Estimates, from a fitted model

Each compound, then its ML-estimated band gap [electron volts]
Cd3Te2Br2: 2.40
SiSbS3: 1.93
Tm0.92Lu0.08TaO4: 5.01
Mn6Sm3As2N5: 0.44
TlSbP2Se6: 1.70
K2RbVSe4: 1.81
SnAl6Te10 (P3221): 1.73
Ag3As0.67Sb0.33S3: 1.97
Cd4Nd5CsS12: 2.53
Rb0.75K0.25ErCdTe3: 1.75
V2LaSbO8: 2.23
AlSb2Se2BrCl4: 2.08
GdBaIO2: 4.54
Cs2KScI1.8Br4.2: 3.60
K2Nb0.9Ta0.1TlS4 (Fddd, orthorhombic): 2.56
NiI1.4F0.6: 2.27
Hg5GaYS8: 1.81
MoSnTl6Se8: 1.29
KIn5S8: 2.19
CuAl3Se5: 2.80
C18H42Bi2Cl9N3 (Pnma, orthorhombic): 3.03
W2Ir2CuSe6S2: 0.81
Zn3Cs2I8: 4.08
RuS4Ti: 0.58
MnB0.4O1.6: 2.72
KGaTe2: 1.65
BaLi2Si0.5Sn0.5S4: 3.39
Ag2Sn0.14Si0.86S3: 2.41
ordered Mg0.25Hg0.75S: 1.51
CoNaS2: 1.03
Rb10Ge2O9: 3.53
Ni2MnSb2P6O23: 3.13